Machine-learning estimates, not calculations

compound & space group & case & method & result \\
\hline
4H-SiC & P6$_{3}$mc, hexagonal & scandium–tellurium complex (Sc$_\text{Si}$–Te$_\text{C}$) & ML-predicted HSE & E$_{b}$ (> 0 is attractive) for (Sc$_\text{Si}$-Te$_\text{C}$)$^{+}$ formed from Sc$_\text{Si}^{-}$ + Te$_\text{C}^{2+}$ 1.41 eV \\
o-HfO$_{2}$ & Pca2$_{1}$, orthorhombic & molybdenum–scandium complex (Mo$_\text{Hf}$–Sc$_\text{Hf}$) & ML-estimated HSE & E$_{b}$ (> 0 is attractive) for (Mo$_\text{Hf}$-Sc$_\text{Hf}$)$^{2-}$ formed from Mo$_\text{Hf}^{-}$ + Sc$_\text{Hf}^{-}$ -0.09 eV \\
wurtzite AlN & P63mc & As on Al's site next to Zn on Al's site & ML-estimated HSE & E$_{b}$ (> 0 is attractive) for (As$_\text{Al}$-Zn$_\text{Al}$)$^{3-}$ formed from As$_\text{Al}^{2-}$ + Zn$_\text{Al}^{-}$ -0.72 eV \\
h-BN & - & rhenium–vacancy complex (Re$_\text{B}$–V$_\text{N}$) & estimated HSE & E$_{b}$ (> 0 is attractive) for (Re$_\text{B}$-V$_\text{N}$)$^{-}$ formed from Re$_\text{B}^{0}$ + V$_\text{N}^{-}$ 5.08 eV \\
cubic diamond (C) & - & sulfur–chlorine complex (S$_\text{C}$–Cl$_\text{i}$) & ML-estimated HSE & E$_{b}$ (> 0 is attractive) for (S$_\text{C}$-Cl$_\text{i}$)$^{2-}$ formed from S$_\text{C}^{-}$ + Cl$_\text{i}^{-}$ 2.6 eV \\
rutile GeO2 & P42/mnm & Ca on Ge's site next to N on O's site & ML-estimated HSE & E$_{b}$ (> 0 is attractive) for E$_{F}$ at midgap -0.18 eV \\
wurtzite BeO & P6$_{3}$mc, hexagonal & phosphorus–vacancy complex (P$_\text{Be}$–V$_\text{Be}$) & ML-predicted HSE & E$_{b}$ (> 0 is attractive) for neutral defects 8.57 eV \\
alpha-Al2O3 & R-3c & Fe on Al's site next to Li on Al's site & estimated HSE & E$_{b}$ (> 0 is attractive) for (Fe$_\text{Al}$-Li$_\text{Al}$)$^{2+}$ formed from Fe$_\text{Al}^{+}$ + Li$_\text{Al}^{+}$ 0.37 eV \\
monoclinic HfZrO$_{4}$ & Pc, monoclinic & boron–gallium complex (B$_\text{Hf}$–Ga$_\text{Hf}$), atomically ordered alloy & ML-HSE & E$_{b}$ (> 0 is attractive) for Fermi level at the host's own trapped hole's level 0.84 eV \\
alpha-quartz SiO2 & P3221 & B on Si's site next to Re on Si's site & ML-predicted HSE & E$_{b}$ (> 0 is attractive) for (B$_\text{Si}$-Re$_\text{Si}$)$^{2+}$ formed from B$_\text{Si}^{0}$ + Re$_\text{Si}^{2+}$ 1.74 eV \\
2H-MoS$_{2}$ & P6$_{3}$/mmc, hexagonal & carbon–sodium complex (C$_\text{Mo}$–Na$_\text{Mo}$) & ML-HSE & E$_{b}$ (> 0 is attractive) for (C$_\text{Mo}$-Na$_\text{Mo}$)$^{2-}$ formed from C$_\text{Mo}^{-}$ + Na$_\text{Mo}^{-}$ 1.37 eV \\
monoclinic ZrO2 & P21/c & Ba on Zr's site next to Ni on Zr's site & ML-estimated HSE & E$_{b}$ (> 0 is attractive) for (Ba$_\text{Zr}$-Ni$_\text{Zr}$)$^{+}$ formed from Ba$_\text{Zr}^{+}$ + Ni$_\text{Zr}^{0}$ 1.48 eV \\
HfSiO4 & I41/amd & Na on Si's site next to interstitial Ni & ML-predicted HSE & E$_{b}$ (> 0 is attractive) for E$_{F}$ at the CBM -0.66 eV \\
2H-WSe$_{2}$ & - & aluminum–chromium complex (Al$_\text{W}$–Cr$_\text{i}$) & ML-HSE & E$_{b}$ (> 0 is attractive) for neutral defects 3.51 eV \\
tungstenite (WS$_{2}$) & P6$_{3}$/mmc, hexagonal & hafnium–potassium complex (Hf$_\text{W}$–K$_\text{W}$) & ML-estimated HSE & E$_{b}$ (> 0 is attractive) for (Hf$_\text{W}$-K$_\text{W}$)$^{3-}$ formed from Hf$_\text{W}^{2-}$ + K$_\text{W}^{-}$ 0.09 eV \\
beta-Si3N4 & P63/m & Be on Si's site next to Na on Si's site & ML-HSE & E$_{b}$ (> 0 is attractive) for (Be$_\text{Si}$-Na$_\text{Si}$)$^{2-}$ formed from Be$_\text{Si}^{-}$ + Na$_\text{Si}^{-}$ 0.78 eV \\
rutile SnO$_{2}$ & P4$_{2}$/mnm, tetragonal & iron–antimony complex (Fe$_\text{Sn}$–Sb$_\text{Sn}$) & surrogate HSE & E$_{b}$ (> 0 is attractive) for neutral defects 0.11 eV \\
antiferrodistortive SrTiO$_{3}$ & - & gallium–magnesium complex (Ga$_\text{Sr}$–Mg$_\text{Ti}$) & ML-HSE & E$_{b}$ (> 0 is attractive) for Fermi level at the host's own trapped hole's level 0.43 eV \\
GaN & - & selenium–tin complex (Se$_\text{N}$–Sn$_\text{Ga}$) & surrogate HSE & E$_{b}$ (> 0 is attractive) for E$_{F}$ at the VBM -0.85 eV \\
Si & - & iron–oxygen complex (Fe$_\text{i}$–O$_\text{i}$) & ML-HSE & E$_{b}$ (> 0 is attractive) for (Fe$_\text{i}$-O$_\text{i}$)$^{+}$ formed from Fe$_\text{i}^{+}$ + O$_\text{i}^{0}$ 0.44 eV \\
monoclinic InGaZnO$_{4}$ & P2/m, monoclinic & phosphorus–scandium complex (P$_\text{Ga}$–Sc$_\text{Ga}$), atomically ordered alloy & ML-HSE & E$_{b}$ (> 0 is attractive) for (P$_\text{Ga}$-Sc$_\text{Ga}$)$^{0}$ formed from P$_\text{Ga}^{0}$ + Sc$_\text{Ga}^{0}$ 0.22 eV \\
ZnO & - & cadmium–cadmium complex (Cd$_\text{Zn}$–Cd$_\text{Zn}$) & ML-predicted HSE & E$_{b}$ (> 0 is attractive) for (Cd$_\text{Zn}$-Cd$_\text{Zn}$)$^{+}$ formed from Cd$_\text{Zn}^{0}$ + Cd$_\text{Zn}^{+}$ 0.16 eV \\
tetragonal ZrSiO$_{4}$ & I4$_{1}$/amd, tetragonal & calcium–hafnium complex (Ca$_\text{Si}$–Hf$_\text{Si}$) & estimated HSE & E$_{b}$ (> 0 is attractive) for (Ca$_\text{Si}$-Hf$_\text{Si}$)$^{0}$ formed from Ca$_\text{Si}^{0}$ + Hf$_\text{Si}^{0}$ 0.38 eV \\
monoclinic Ga$_{2}$O$_{3}$ & - & lithium–oxygen complex (Li$_\text{Ga}$–O$_\text{i}$) & ML-HSE & E$_{b}$ (> 0 is attractive) for E$_{F}$ at midgap 1.12 eV \\